# Approximate values from a learned model for real and hypothetical materials (not simulated directly)

ML-r²SCAN run on La2Ir3Ga (space group R-3m) finished: estimated band gap = 0.0 eV
ML-r²SCAN run on Sc2Co11NiPt2 (space group R3) finished: estimated band gap = 0.0 eV
ML-r2SCAN+rVV10 run on Th4In3P8 (space group P-42m) finished: estimated band gap = 0.0 eV
ML-r²SCAN run on Lu3Co11B4 (space group C2/m) finished: estimated band gap = 0.0 eV
ML-r2SCAN+rVV10 run on RhPtBi6 (space group C2) finished: estimated band gap = 0.0 eV
ML-TASK run on Zn2NI (space group Pna2_1) finished: estimated band gap = 3.3 eV
ML-r²SCAN run on La2Pt6SnB (space group R-3m) finished: estimated band gap = 0.0 eV
ML-r2SCAN+rVV10 run on Na3LiBi4O12 (space group P21/m) finished: estimated band gap = 1.2 eV
ML-r2SCAN+rVV10 run on KThIr3Si3 (space group P4/nmm) finished: estimated band gap = 0.0 eV
ML-r2SCAN+D4 run on CuSb2Te (space group P-3m1) finished: estimated band gap = 0.0 eV
ML-r²SCAN run on La3Sn5Ge7Rh6 (space group P2_1/c) finished: estimated band gap = 0.0 eV
ML-r²SCAN run on Ca2Hf3Cu4Pt6Au5 (space group P4/nmm) finished: estimated band gap = 0.0 eV